Estimates, from a fitted model

Likewise, GaSe3 possesses an ML-estimated E_g of 1.59 eV.

Likewise, RbV2H5S0.4O7.6 possesses an ML-estimated E_g of 2.73 eV.

Likewise, NaY(WO3)2 possesses an ML-estimated E_g of 0.92 eV.

Likewise, Ag3NbS3.89O0.11 (P-43m) possesses an ML-estimated E_g of 2.10 eV.

Likewise, NdSbSe2O possesses an ML-estimated E_g of 0.88 eV.

Likewise, CaIBr possesses an ML-estimated E_g of 5.70 eV.

Likewise, Eu13Si6Sn8As22 possesses an ML-estimated E_g of 0.86 eV.

Likewise, SnBi3IO5 possesses an ML-estimated E_g of 1.79 eV.